crystal	space group	system	method	remark	result
1L-Sb2Te3 supported on As(0001)	-	-	ML-r2SCAN+rVV10 with HSE06 band edges	this method failed a lab check	electron barrier -0.11 eV
Mg2Hf3O8	P63mc	Mg and Hf on each other's sites, charge: 0	ML-DFT (r2SCAN)	-	energy to exchange two nearby atoms 0.44 eV
ordered Si2.5Ge2.5Ni6(110) surface	Pnnm, #58	-	ML-DFT (r2SCAN)	-	surface energy 1.53 J/m²
LaBBr2O8	R-3m, #166	-	ML-r2SCAN+rVV10	-	shear modulus 22.0 GPa
FeCo(110)/Ca(100), coincidence cell 2	-	-	ML-r2SCAN+rVV10	this method failed a lab check	work of separation 2.09 J/m²
amorphous silicon boron lithium oxide (Si0.63B0.29Li0.08O1.735)	-	-	ML-r2SCAN+rVV10	a learned potential made the glass	density 2.13 g/cm³
PrH2Br	R-3m, #166	-	ML-hybrid DFT (HSE06)	4f levels left out	predicted band gap 2.90 eV
α-zirconium diantimonide(011) surface	-	-	ML-r2SCAN+rVV10	-	surface energy 1.03 J/m²
TiTa2W	Fm-3m, #225	-	ML-DFT (r2SCAN)	-	plasma frequency 6.34 eV
Sb3Ti/a-SiO2 gate stack	-	-	ML-DFT (r2SCAN)	a learned potential made the glass	unrelaxed work of separation 0.08 J/m²
Ta-Ni-Ga metallic glass (41 at.% Ni and 15 at.% Ga, balance Ta)	-	-	ML-DFT (r2SCAN)	a learned potential made the glass; the modulus is about 15% above a fully relaxed glass's	Young's modulus 142 GPa
MnNiF4(100) surface	Pmc21, #26	-	ML-r2SCAN+rVV10	-	ionization energy 6.06 eV